Estimated by a model fitted to DFT

## film of HfTe₅(010) (Cmcm) on TaP(101) (I4₁md)
ML-estimated r2SCAN+rVV10 results
interfacial work of separation: 0.79 J/m2

## film of SrTiO₃(100) (Pm-3m) on LaAlO₃(01-12) (R-3c)
ML-estimated r2SCAN+rVV10 results
interfacial work of separation: 2.22 J/m2

## film of LuRh₂(100) (Fd-3m) on Sr(0001) (P6₃/mmc)
ML-estimated r2SCAN+rVV10 results
interfacial work of separation: 2.37 J/m2

## Hf(0001)/Ta₂B(101)
ML-estimated r2SCAN+rVV10 results
remark: this method has passed no lab check, and failed one on pairs that react
interfacial work of separation: 4.55 J/m2